Estimates, from a fitted model

In contrast, Mg3Al0.29GaFe0.71O6 has an ML-estimated effective electron mass of 4.08 m₀.